Estimated by a model fitted to DFT

Q: What does ML-r2SCAN+rVV10 give for Ag(111) on top of TiSi(001) (remark: this method has passed no lab check, and failed one on pairs that react)?
A: The work of separation is 2.2 J/m².

Task: estimate the ML-r2SCAN+rVV10 result for Hf(0001) on Sr-ended SrSnO3(010) (orthorhombic perovskite structure) (remark: this method failed a lab check: a work of adhesion's change between two substrates).
Answer: work of separation 1.7 J/m²